Compound & Symmetry & Case & Theory & Remark & Result \\
\hline
SrBaGaSn & P42/mmc & - & ML-DFT-r2SCAN & - & states at Fermi level 0.448 per eV per atom \\
Cu$_2$S$_2$SeSi & No. 44 & substitutional Mg on the Cu site, Δμ at the growth limit of lowest defect ΔH$_f$ & ML-r2SCAN with HSE06 band edges & further charges may be stable & formation energy with Fermi level at valence band top (charge -1) 3.12 eV \\
HPS$_3$Tl & No. 12 & at 300 kelvin & ML-DFT-r2SCAN & - & median free path (heat carriers) 6.1 nm \\
La$_{12}$S$_{28}$Sn$_5$ & No. 1 & - & ML-r2SCAN+rVV10 & - & hole density of states mass 3.46 m_e \\